Estimates, from a fitted model

For each compound: ML-estimated band gap [eV]; ML-estimated volume per atom [Å³]
Sr3Mg5La2O11: 5.5 13.18
Cs2Mg4Cd7Te5S7: 2.4 29.2
YAlZnSe4 [I-4, #82]: 2.6 24.6
LiIn3P2S2: 2.1 24.2
AlAs0.5P0.5: 2.2 21.5
Cu1.001Ga1.3158Al3.0702Se8.613: 2.2 23.8
In0.097Ga0.903As: 1.3 23.1
CdS0.74Te0.26: 1.8 27.0
YMoN3: 1.7 13.83
Ti0.57V0.43S: 0.06 14.82
Li0.91GaAg0.09Te2 [I-42d]: 1.9 28.8
KCo0.09Mn2.91O8: 1.1 13.71
AgGa0.2Co0.8O2: 1.5 11.27
ErLiTe2: 1.9 28.3
SnC2O2As2: 2.3 19.20
Cl5O17Sr2V: 3.8 14.52
B3KO7Si [Pna21]: 7.3 11.59
Cs4Al2O5: 4.7 20.6
ScCu0.9Cr0.1Mg0.03O2: 3.6 12.52
Pr3B(SO)3: 2.5 17.99
KGe2GaSe6: 2.3 27.2
NdYS3: 2.3 23.0
Ca0.3Cd0.7O: 3.0 13.27
CeVBrTe4: 0.43 30.1